Estimates, from a fitted model

For each compound: ML-estimated direct gap [eV]; ML-estimated volume per atom [Å³]; ML-estimated thermal conductivity [W m⁻¹ K⁻¹]; ML-estimated bulk modulus K [GPa]; ML-estimated modulus of rigidity [GPa]
SeO1.25N0.75 (P41212) = 3.64 16.4 2.69 20 10.8
Ba13 N18 Ti7 = 2.24 18.9 2.57 75 37.7
Ni4 Se12 Sr1 = 0.89 20 2.08 60 30.1
MnS3 = 1.87 19.4 3.10 49 30.4
Br6 Rb2 S1 = 2.51 32 0.65 16 7.7
Se8 Te3 Ti3 Zn5 = 0.93 24 0.92 38 20.8
Ge₀.₂₃Sn₀.₇₇S = 1.36 24 0.91 36 19.8
Li8Be5In6O18 = 4.58 10.0 5.7 110 59